According to ML-r2SCAN meta-GGA, amorphous Ni59Nb24B17 (remark: a learned potential made the glass) has a formation energy of -0.2 eV/atom.
At the ML-r2SCAN meta-GGA level, a Ho2WO6(001) slab (No. 13) (remark: 4f levels left out) shows an ionization potential of 6.4 eV.
At the ML-r2SCAN meta-GGA level, an Ag2Te3(001) slab (No. 12) shows an adsorption energy of NH3 by r2SCAN of -0.5 eV.
At the ML-r2SCAN+rVV10 level, ZnCoAs2Se6 (No. 84) shows a bulk modulus of 23 GPa.